- Ge–Si–Te–Se glass (46 at.% Ge, 10 at.% Si, 16 at.% Te and 28 at.% Se): an ML model of a learned potential density 4.59 g/cm³
- amorphous Ge47Ga12Se35S6: an ML model of a learned potential density 4.65 g/cm³